Surrogate-model predictions

At the ML-predicted HSE06 level, As on the O site paired with Sc on the Hf site in monoclinic HfO2 (remark: shallow levels aren't counted) shows a (+1/0) level measured from the valence band maximum of 2.51 eV.
At the ML-estimated HSE06 level, a complex of Mg in place of one Si atom and a V_Si vacancy in alpha-quartz SiO2 (P3221) shows a binding energy, neutral complex from neutral partners of 3.58 eV.
According to ML-estimated HSE06, Y on W's site next to interstitial H in bulk 2H-WS2 (remark: shallow levels aren't counted) has a 0/-1 transition level relative to the CBM (downward) of 1.23 eV.
According to ML-estimated DFT-HSE06, a Sc-on-Ti substitution paired with vanadium in an interstitial position in rutile TiO2 (P42/mnm) (remark: shallow levels aren't counted) has a transition level above valence band (+3/+2) of 0.23 eV.
At the estimated HSE06 level, the P_C-Se_C pair in C (Fd-3m) shows a binding energy (positive if they attract) (P_C(0) + Se_C(0) → P_C–Se_C(0)) of 0.8 eV.
According to surrogate r2SCAN, interstitial Br atoms in charge state -1 in zinc-blende GaP has a diffusion barrier of 0.98 eV.
According to surrogate HSE06, the C_O-K_Hf pair in HfZrO4 (Pc) (an ordered alloy) (remark: shallow levels aren't counted) has a transition level above valence band (+1/-1) of 3.45 eV.
At the ML-HSE06 level, N substituting for O paired with Si at an O site in hexagonal La2O3 (P-3m1) (remark: shallow levels aren't counted) shows a thermodynamic +7/+5 level above the valence band of 1.17 eV.
At the ML-HSE level, Ta on In's site next to interstitial vanadium (V, which isn't a vacancy) in bixbyite In2O3 (Ia-3) shows a binding energy (positive if they attract) (Ta_In(+2) + vanadium_i(+2) → Ta_In–vanadium_i(+4)) of -1.4 eV.
At the surrogate HSE06 level, the interstitial Ag atom in the +2 charge state in Cu2O (Pn-3m) (cuprite) shows a kinetic barrier to long-range diffusion of 0.42 eV.
At the estimated HSE06 level, a vacancy left by a missing In atom in the first coordination shell of substitutional As on the In site in zinc-blende InP (remark: shallow levels aren't counted) shows a +1/0 charge-state transition energy above the VBM of 0.26 eV.
According to ML-r2SCAN, Hf(i) carrying total charge +2 in SiC (P63mc) (4H) has a migration barrier of 2.38 eV.
At the ML-predicted HSE06 level, Ga on N's site next to P on Si's site in β-Si3N4 (remark: shallow levels aren't counted) shows an energy of the -2/-3 transition above the valence band top of 5.25 eV.
At the ML-estimated HSE06 level, Mg on the Ca sublattice and an interstitial Cl atom side by side in fluorite CaF2 (remark: shallow levels aren't counted) shows a 0/-1 level relative to the VBM of 4.4 eV.
At the estimated HSE06 level, the first-neighbour pair formed by the Ge_Al substitutional defect and one S atom in place of a host O atom in α-Al2O3 shows a defect-pair binding energy for Ge_Al(+1) + S_O(0) → Ge_Al–S_O(+1) of 0.55 eV.
According to ML-predicted HSE06, Zn at a Be site paired with an O_i interstitial in wurtzite BeO has an energy lowering upon pairing, Zn_Be(0) + O_i(-2) → Zn_Be–O_i(-2) of 0.71 eV.
According to surrogate r2SCAN, migration of interstitial I in CdTe (F-43m) (zinc-blende, charge +1) has a rate-limiting migration barrier of 0.7 eV.
At the ML-predicted HSE06 level, Pt migration by the interstitial mechanism in InGaZnO4 (P2/m) (ordered crystalline, charge +4) shows a migration barrier of 2 eV.
At the ML-HSE06 level, an interstitial C atom in the first coordination shell of a single Mg atom replacing Ga in wurtzite GaN (remark: shallow levels aren't counted) shows an energy of the +1/0 transition above the valence band top of 1.69 eV.
According to ML-predicted HSE06, the nearest-neighbour pair of a single Si atom replacing Zn and substitutional Nb on the Zn site in wurtzite ZnO has an energy gain upon Nb_Zn(+1) + Si_Zn(+2) → Nb_Zn–Si_Zn(+3) of -0.92 eV.
According to ML-HSE06, C at an interstitial site as a nearest neighbour of Na occupying one Sn site in alpha-SnO (P4/nmm) has a binding energy (positive if they attract) (Na_Sn(-1) + C_i(+2) → Na_Sn–C_i(+1)) of 1.06 eV.
According to ML-HSE06, the C_O-F_O pair in rutile GeO2 (P42/mnm) (remark: shallow levels aren't counted) has a transition level above valence band (+5/+3) of 1.06 eV.
At the ML-HSE06 level, a complex of a vacant Ti site and Zr substituting for Sr at nearest-neighbour separation in tetragonal SrTiO3 (I4/mcm) (remark: shallow levels aren't counted) shows a transition level below conduction band (+2/-2) of 2.24 eV.
According to estimated HSE06, a nearest-neighbor pair of Ga at a Zr site and Be substituting for Zr in monoclinic ZrO2 has a fixed-charge binding energy for Be_Zr(0) + Ga_Zr(-1) → Be_Zr–Ga_Zr(-1) of 0.98 eV.